| Crystal | Symmetry | System | Theory | Remark | Result |
|---|---|---|---|---|---|
| LiMg2ScSb2N6 | C2/m | - | ML-r2SCAN+rVV10 | - | bulk modulus 167 GPa |
| Gd31SrO32Se16 | P4mm | - | ML-DFT-HSE06 | - | estimated band gap 0.88 eV |
| film of Bi (0001) on fluorite-structured CdF2 (110) | - | - | ML-r2SCAN+rVV10 | this method failed a lab check | work of separation 0.54 J/m² |
| AgInSe2 | I-42d | at 300 K | ML-r2SCAN+rVV10 | - | isotopically pure lattice thermal conductivity 0.66 W/(m K) |
| Hf5ZrCo6 | Immm | - | ML-DFT-r2SCAN | - | plasma frequency 4.02 eV |
| AlZn3P8O16 | P-4m2 | - | ML-DFT-r2SCAN | - | shear modulus 25.9 GPa |
| amorphous Ge33Si3S64 (at.%) | - | - | ML-r2SCAN+D3 | a learned potential made the glass | formation energy -0.30 eV/atom |
| AgNb2O6 | I222 | neutral V_{Ag}, Ag-rich | ML-DFT-r2SCAN | - | formation energy 2.07 eV |
| Na2NbSe2 | R3m | - | ML-r2SCAN+rVV10 | - | shear modulus 19.8 GPa |
| AgMgTiNbO6 | P-1 | - | ML-r2SCANh | - | static dielectric constant 17.9 |
| Mg2Ga6Pd2Au | R3 | - | ML-DFT-r2SCAN | - | bulk modulus 91 GPa |
| CaTiO3 (100) (Pnma) with a BaF2 (111) (Fm-3m) overlayer | - | - | ML-r2SCAN+rVV10 | this method failed a lab check | work of separation 0.94 J/m² |
| Tl2SrS2 | R-3m | - | ML-r2SCAN+rVV10 | - | mean electron effective mass 0.54 electron masses |
| Ti6IrCu | P4mm | - | ML-DFT-r2SCAN | - | shear modulus 60 GPa |
| Tl5GaCl8 | F-43m | - | ML-r2SCAN and r2SCAN+rVV10 | - | static dielectric constant 12.3 |
| Co3MnSe4 | P-42m | - | ML-r2SCAN+rVV10 | - | plasma frequency 0.91 eV |
| amorphous SiO2/HfO2 gate stack with 75% Ca–25% W oxide dipole layer | - | - | ML-DFT-r2SCAN | a learned potential made the glass; this method failed a lab check; the HfO2 is largely crystalline | threshold shift -0.674 V |
| Hf8Zr7PaNiMo8Pd7 | F-43m | - | ML-DFT-r2SCAN | - | estimated band gap 0.00 eV |
| Fe2GeS3 | Cc | Ge_{Fe} | ML-DFT-HSE06 | further charges may be stable | transition level above valence band (+1/0) 0.84 eV |
| crystalline Ag electrode on amorphous SiO2 | - | - | ML-DFT-r2SCAN | a learned potential made the glass | unrelaxed work of separation 0.11 J/m² |
| KTaO3/SrSnO3 heterojunction, pseudomorphic on SrHf0.75Ti0.25O3(001) | - | - | an ML model of a dielectric-dependent hybrid + SOC | this method failed a lab check | electron barrier from the first layer into the second 0.12 eV |
| amorphous As88Mg12 oxynitride with 36% N | - | - | ML-DFT-r2SCAN | a learned potential made the glass | formation energy -1.33 eV/atom |
| K3GdSb2O6 | P-3m1 | at 300 K | ML-DFT-r2SCAN | - | isotopically pure lattice thermal conductivity 2.16 W/(m K) |
| film of W (110) on rock salt-structured KCl (110) | - | - | ML-r2SCAN+rVV10 | this method failed a lab check | work of separation 0.54 J/m² |
| CaLa2Se4 | I-42d | - | ML-r2SCAN and r2SCAN+rVV10 | - | static dielectric constant 20.4 |
| Bi2Rh3Al5 | Cm | - | ML-DFT-r2SCAN | - | estimated band gap 0.00 eV |
| amorphous (Nb2O5)0.64(In2O3)0.25(Ga2O3)0.11 | - | - | ML-r2SCAN+rVV10 | a learned potential made the glass | density 4.98 g/cm³ |
| CaxPb1−xHfO3 (x = 0.5)/PbTixGe1−xO3 (x = 0.5) heterojunction, pseudomorphic on SrHfO3(001) | - | - | an ML model of a dielectric-dependent hybrid + SOC | this method failed a lab check | electron barrier from the first layer into the second -1.56 eV |
| CsBCdTe3 | Cmcm | temperature: 300 | ML-r2SCAN+rVV10 | - | mean lattice thermal conductivity with one isotope of each element at 300 K by the Boltzmann equation in r2SCAN 0.47 W/(m K) |
| KCu2F5 | C2/c | - | ML-DFT-r2SCAN | - | mean electron effective mass 9.4 electron masses |
| Li8Hg3 | R-3m | lithium–mercury anti-site defect pair, charge: 0 | ML-DFT-r2SCAN | - | energy to exchange two nearby atoms 0.33 eV |
| 4H-SiC (000-1)/GdB6 interface | - | - | ML-DFT-r2SCAN | - | interface energy 2.19 J/m² |